Estimates, from a fitted model

For each compound: ML-estimated bulk modulus [GPa]; ML-estimated heat of formation [eV/atom]; ML-estimated shear modulus [GPa]; ML-estimated atomic volume [Å³]
AuS2: 34.5, -0.02, 18.1, 21.0
TaTi [Cmcm, No. 63]: 137, -0.02, 35.0, 17.78
Ni0.95Mn0.05O: 191, -1.29, 90, 9.18
Gd0.31Nd0.69: 33.8, -0.06, 17.9, 33.5
EuIF: 35.0, -3.08, 17.2, 25.5
Mo0.4Ti0.6: 156, -0.13, 53, 16.33
SrNi2: 83, -0.09, 31.8, 17.09
KV4CrH4O10 [C2/m, No. 12]: 107, -2.11, 55, 10.11
Ti0.85Zr0.15N [Fm-3m]: 288, -1.80, 184, 9.98
GaH [Fm-3m, No. 225]: 28.7, 0.02, 19.2, 13.21
Ba7Cl3: 15.2, -1.41, 7.2, 45.5
Ti4Mg1.2Ni0.8O: 140, -0.99, 69, 14.58
V0.85Sn0.15FeSb [F-43m, No. 216]: 114, -0.21, 54, 16.77
IrH: 262, 0.15, 92, 8.59
Ag2SbF7: 36.1, -1.93, 11.2, 14.76
Zn0.78Fe0.22Se: 59, -0.75, 25.2, 22.8
Fe2Zr2O7: 190, -2.81, 84, 11.17
Ta2O2(Os2O5)(OsO3)2: 269, -1.74, 100, 11.04
SrMnSi2O6: 93, -3.07, 54, 12.26
LiFeS2: 45.2, -0.92, 15.6, 19.40
Pb3AsNO4: 34.5, -1.00, 17.3, 18.12
Tb8Se3S3N4: 77, -2.15, 40.5, 22.0
CeMo1.92Cr0.08Si2C: 166, -0.54, 96, 15.70
SiB2O5: 85, -2.87, 68, 10.45
SnH: 21.6, 0.15, 14.9, 20.6
KGaSi2O6: 75, -2.84, 48.0, 12.82
NaCrSn2O6: 157, -2.06, 79, 11.35
SrCsCl3: 22.2, -2.66, 10.7, 34.7
MoNbMn: 213, -0.10, 89, 15.04
FeHoMo: 121, -0.09, 42.8, 17.92
Os3P4: 236, -0.48, 134, 14.35
CoReNiRu: 282, -0.01, 136, 12.48